## Li11SiAs5 (Cm)
ML-DFT (r2SCAN) results
remark: without LO-TO splitting
maximum zone-center phonon frequency (no LO-TO splitting): 498 cm-1

## amorphous As13Te49S38
ML-DFT (r2SCAN) results
remark: a learned potential made the glass
low-frequency dielectric constant: 22.1

## Rb3ZnNi2F9 (C2/c)
ML-r²SCAN+U results
mh*: 12.6 m0

## film of Nb3S4(10-10) on 4H SiC(10-10)
ML-r²SCAN+rVV10 with HSE06 band edges results
remark: this method failed a lab check
n-SBH: 1.62 eV

## I41md NbP(001) on Cc Cu2SiSe3(010)
ML-r²SCAN+rVV10 results
remark: this method failed a lab check
work of separation: 2.80 J/m^2

## crystalline Hf3WC4 on amorphous HfSiO4
ML-DFT (r2SCAN) results
remark: a learned potential made the glass; this method failed a lab check
Φm,eff: 4.24 eV

## ZnBe2S3 (Cc), S_Zn center
ML-hybrid DFT (HSE06) results
remark: further charges may be stable
(0/-1) thermodynamic transition level above the valence band edge: 2.24 eV

## La2Zn2O5 (Pnma)
ML-hybrid DFT (HSE06) results
electronic contribution to the dielectric constant: 4.06

## Rb2Rh2US6 (C2/m)
ML-hybrid DFT (HSE06) results
predicted energy gap: 2.00 eV

## orthorhombic Zr2WO4(PO4)2, Mg_Zr center
ML-hybrid DFT (HSE06) results
remark: further charges may be stable
(0/-1) thermodynamic transition level above the valence band edge: 0.98 eV

## K3As2S4 (P2_1/c)
ML-DFT (r2SCAN) results
bulk modulus B0: 16.0 GPa

## NbCr2 on Si(100), with Sn segregation
ML-r²SCAN with HSE06 band edges results
remark: this method failed a lab check
n-SBH: 0.46 eV

## Zn2Ti3O8 (P4_332), N_O center
ML-hybrid DFT (HSE06) results
remark: further charges may be stable
(+1/0) thermodynamic transition level above the valence band edge: 1.49 eV

## Co2FePt2 (Fm-3m)
ML-DFT (r2SCAN) results
ΔHf: -0.16 eV per atom

## ordered CdTe0.5Se0.25S0.25 (I-42m), cadmium interstitial migration, ion charge: 2, path: the easiest
ML-HSE06 on a learned potential's paths results
E_mig: 0.46 eV

## BiScSe (P213), (210) surface, from the bulk band edges
ML-hybrid DFT (HSE06) results
valence band maximum below the vacuum level: 4.82 eV